# Values estimated by a neural network (not calculations)

Task: estimate the ML-r²SCAN with HSE06 band edges result for a native Se interstitial in Ga2SiSe (No. 122) (growth conditions giving the lowest defect formation energy) (remark: further charges may be stable).
Answer: defect formation energy with E_F halfway between the VBM and CBM 3.00 eV

Q: What does ML-r²SCAN+rVV10 with HSE06 band edges give for F on O's site in Li2Cr2O7 (C2/c) (in the growth that favours it most) (remark: further charges may be stable)?
A: The defect formation energy with E_F halfway between the VBM and CBM is 0.49 eV.

Task: estimate the ML model of the study of a defect (r²SCAN+rVV10, against HSE06's band edges, with one trapped carrier's self-interaction removed) result for a Li substitutional on In in Ba4In2S2Se5 (No. 127) (remark: further charges may be stable).
Answer: defect formation energy at mid-gap under the most favorable growth conditions 0.21 eV

Task: estimate the ML-r²SCAN+rVV10 with HSE06 band edges result for a Br substitutional on S in Cu2HgSiTe3S (No. 8) (growth conditions giving the lowest defect formation energy) (remark: further charges may be stable).
Answer: defect formation energy with E_F halfway between the VBM and CBM 0.95 eV

Task: estimate the ML-r²SCAN with HSE06 band edges result for a Ge-on-Ag antisite defect in AgScGeS3 (No. 62) (growth conditions giving the lowest defect formation energy) (remark: further charges may be stable).
Answer: defect formation energy with E_F halfway between the VBM and CBM 0.64 eV

Q: What does ML-r²SCAN with HSE06 band edges give for a W substitutional on Nb in Sr4Nb2O9 (No. 176) (growth conditions giving the lowest defect formation energy) (remark: further charges may be stable)?
A: The defect formation energy with E_F halfway between the VBM and CBM is -0.75 eV.

Q: What does ML-r²SCAN with HSE06 band edges give for Ti on Nb's site in Nb2MoO8 (P1) (in the growth that favours it most) (remark: further charges may be stable)?
A: The defect formation energy with E_F halfway between the VBM and CBM is 0.53 eV.

Task: estimate the ML model of the study of a defect (r²SCAN, against HSE06's band edges) result for a H interstitial in B7AsP6 (No. 146) (remark: further charges may be stable).
Answer: defect formation energy at mid-gap under the most favorable growth conditions 3.15 eV

Q: What does ML-r²SCAN+rVV10 with HSE06 band edges give for a Na-on-Te antisite defect in KNa3Ga4Te6 (No. 12) (growth conditions giving the lowest defect formation energy) (remark: further charges may be stable)?
A: The defect formation energy with E_F halfway between the VBM and CBM is 1.68 eV.

Q: What does ML-r²SCAN+rVV10 with HSE06 band edges give for interstitial F in Mg2Al2Se5 (P-3m1) (in the growth that favours it most) (remark: further charges may be stable)?
A: The defect formation energy with E_F halfway between the VBM and CBM is 0.97 eV.

Task: estimate the ML-r²SCAN with HSE06 band edges result for interstitial V in Ba4Sb6O19 (I23) (in the growth that favours it most) (remark: further charges may be stable).
Answer: defect formation energy with E_F halfway between the VBM and CBM 0.18 eV

Q: What does ML-r²SCAN with HSE06 band edges give for a Tm substitutional on Sm in Ba2SmSbO6 (No. 148) (growth conditions giving the lowest defect formation energy) (remark: further charges may be stable)?
A: The defect formation energy with E_F halfway between the VBM and CBM is -0.11 eV.

Q: What does ML-r²SCAN with HSE06 band edges give for a Na substitutional on Sr in SrMg5O6 (No. 12) (growth conditions giving the lowest defect formation energy) (remark: further charges may be stable)?
A: The defect formation energy with E_F halfway between the VBM and CBM is -1.54 eV.

Q: What does ML-r²SCAN with HSE06 band edges give for a vacancy on the Sr sublattice in SrO3 (No. 113) (growth conditions giving the lowest defect formation energy) (remark: further charges may be stable)?
A: The defect formation energy with E_F halfway between the VBM and CBM is 0.15 eV.

Q: What does ML-r²SCAN with HSE06 band edges give for a F substitutional on Se in Cu2BeSnSe4 (No. 121) (growth conditions giving the lowest defect formation energy) (remark: further charges may be stable)?
A: The defect formation energy with E_F halfway between the VBM and CBM is 2.01 eV.

Q: What does ML-r²SCAN with HSE06 band edges give for Sb on Y's site in Ba2YSbO6 (R3) (in the growth that favours it most) (remark: further charges may be stable)?
A: The defect formation energy with E_F halfway between the VBM and CBM is 0.37 eV.

Task: estimate the ML-r²SCAN+rVV10 with HSE06 band edges result for an Al substitutional on Ge in MgGeBi8S14 (No. 23) (growth conditions giving the lowest defect formation energy) (remark: further charges may be stable).
Answer: defect formation energy with E_F halfway between the VBM and CBM 0.13 eV

Task: estimate the ML model of the study of a defect (r²SCAN, against HSE06's band edges, with one trapped carrier's self-interaction removed) result for a F interstitial in Al2GeO5 (No. 2) (remark: further charges may be stable).
Answer: defect formation energy at mid-gap under the most favorable growth conditions 4.25 eV

Q: What does ML-r²SCAN+rVV10 with HSE06 band edges give for a native Rb interstitial in Rb3NbTe4 (No. 217) (growth conditions giving the lowest defect formation energy) (remark: further charges may be stable)?
A: The defect formation energy with E_F halfway between the VBM and CBM is 0.89 eV.

Task: estimate the ML-r²SCAN+rVV10 with HSE06 band edges result for a F substitutional on O in Bi(HSeO3)(SeO3) (No. 9) (growth conditions giving the lowest defect formation energy) (remark: further charges may be stable).
Answer: defect formation energy with E_F halfway between the VBM and CBM 0.96 eV

Q: What does an ML model of the study of a defect (r²SCAN, against HSE06's band edges) give for a F substitutional on N in ScAl3N4 (No. 221) (remark: further charges may be stable)?
A: The defect formation energy at mid-gap under the most favorable growth conditions is 0.33 eV.

Task: estimate the ML-r²SCAN with HSE06 band edges result for Sb on Sn's site in Sr2Sn (Pnma) (in the growth that favours it most) (remark: further charges may be stable).
Answer: defect formation energy with E_F halfway between the VBM and CBM -0.10 eV

Task: estimate the ML-r²SCAN with HSE06 band edges result for a S substitutional on O in Bi2GeO5 (No. 36) (growth conditions giving the lowest defect formation energy) (remark: further charges may be stable).
Answer: defect formation energy with E_F halfway between the VBM and CBM 2.11 eV

Task: estimate the ML-r²SCAN with HSE06 band edges result for a Cl substitutional on Te in Be4Te3Se (No. 115) (growth conditions giving the lowest defect formation energy) (remark: further charges may be stable).
Answer: defect formation energy with E_F halfway between the VBM and CBM 1.31 eV